Crystal	Space group	System	Theory	Remark	Result
Tl2Sc4O7	C2/m	-	ML-DD-r2SCANH with spin-orbit coupling	-	estimated band gap 3.62 eV
Ba3CO5	I4/mcm	-	ML-r2SCAN meta-GGA	-	electronic dielectric constant 3.46
InGaP2(100) (P-4m2) [zincblende (110)] grown on Bi2O3(10-1) (P21/c)	-	-	ML-r2SCAN+rVV10	this method failed a lab check	ideal work of separation (W_sep) 0.69 J/m^2
Ti6AuGa	Pm-3	-	ML-r2SCAN meta-GGA	-	plasma energy ħω_p 2.45 eV
MnCo2Cu8Te16Pd9	I4122	-	ML-r2SCAN meta-GGA	-	resistivity ρ at 300 K 62 micro-ohm cm
AlxGa1−xAs (x = 0.125)/In0.1875Al0.4375Ga0.375As0.8125P0.1875, coherently strained to (001)-oriented GaAs0.5625Sb0.4375	-	-	ML-HSE06 with spin–orbit coupling	this method failed a lab check	CBO (In0.1875Al0.4375Ga0.375As0.8125P0.1875 relative to Al0.125Ga0.875As) 0.31 eV
amorphous As13B11Se76	-	-	ML-r2SCAN meta-GGA	a learned potential made the glass	εs 8.9
BaZrxTi1−xO3 (x = 0.25)/LaxY1−xScO3 (x = 0.5), coherently strained to (001)-oriented KNbO3	-	-	an ML model of a dielectric-dependent hybrid with spin–orbit coupling	this method failed a lab check	CBO (La0.5Y0.5ScO3 relative to BaZr0.25Ti0.75O3) 2.89 eV
Cs2Na2LiAgSbAs	Cm	-	ML-HSE06 hybrid DFT	-	estimated band gap 1.21 eV
RuAl(110) on YF3(010) (β-YF3 structure)	-	-	ML-r2SCAN+rVV10	this method failed a lab check	separation work 0.43 J/m^2
SrY4TmFePt10	P1	-	ML-r2SCAN meta-GGA	-	modulus of rigidity (G) 45.3 GPa
Ba3Si2La6O16 (1-11) surface	P-1	from the bulk band edges	ML-r2SCAN meta-GGA	-	ionization potential (IP) 5.11 eV